- Ca2TiSiF12 [Fm-3m]: ML-DFT (r2SCAN) hole effective mass 11.1 m₀
- a-SiO2/(Lu,Sc)Ox/a-HfO2 (Lu:Sc = 75:25 in the interlayer): ML-DFT (r2SCAN) (remark: a learned potential made the glass; this method failed a lab check; the HfO2 is largely crystalline) Vt shift -0.216 V
- AlSb/Zn0.1875Cd0.8125Se0.375Te0.625, coherently strained to (001)-oriented GaSb: ML-HSE06 with spin–orbit coupling (remark: this method failed a lab check) conduction-band edge of the second layer above that of the first layer -0.85 eV
- ZnSe/Hg0.25Cd0.125Mg0.625S, coherently strained to (001)-oriented Zn0.5Cd0.5Te: ML-HSE06 with spin–orbit coupling (remark: this method failed a lab check) valence-band edge of the first layer above that of the second layer 0.76 eV
- Ir (iridium) [No. 225], Sr at infinite dilution: ML-DFT (r2SCAN) solution energy relative to the elemental solute 3.53 eV
- Ca3Sb in contact with a-ZrO2: ML-DFT (r2SCAN) (remark: a learned potential made the glass) unrelaxed Wad 3.20 J/m^2
- amorphous Sn0.7Ta0.3O1.56N0.39 on Si: ML-r²SCAN with hybrid band edges (remark: a learned potential made the glass; this method failed a lab check) ΔEc (insulator relative to the semiconductor) -0.22 eV
- NaSc7CTiN10 [No. 160]: ML-DFT (LDA) formation energy per atom -1.79 eV per atom
- P6/mmm YGa2(10-11) on P42/mnm GeO2(100): ML-r²SCAN+rVV10 with HSE06 band edges (remark: this method failed a lab check) n-SBH -0.07 eV
- In3AlO6 [No. 206], V(O) defect, in the growth that favours it most: ML-r²SCAN with HSE06 band edges (remark: further charges may be stable) E_form (EF at midgap) -0.63 eV
- IrGe3P3 [No. 1]: ML-DFT (r2SCAN) hole effective mass 0.37 m₀
- Zr3Zn3C [No. 227], Zn diffusing interstitially, path: the easiest: ML-r²SCAN on a learned potential's paths barrier height for migration 0.45 eV
- MgTe (magnesium telluride) [No. 186], H(i) defect, in the growth that favours it most: ML-r²SCAN with HSE06 band edges (remark: further charges may be stable) E_form (EF at midgap) 1.94 eV
- VIr in contact with Si (100), with Bi segregated at the interface: ML-r²SCAN with HSE06 band edges (remark: this method failed a lab check) n-SBH 0.51 eV
- Hf0.95Pb0.05O0.975N0.65 glass: ML-r²SCAN with HSE06's shift (remark: a learned potential made the glass; this method failed a lab check) predicted Tauc gap 3.27 eV
- Ba3GaC3(221) [No. 123]: ML-DFT (r2SCAN) surface formation energy 0.49 J/m^2